Sr4W3S7 (Fm-3m); ML-G0W0 with spin-orbit coupling; estimated band gap Eg: 1.95 eV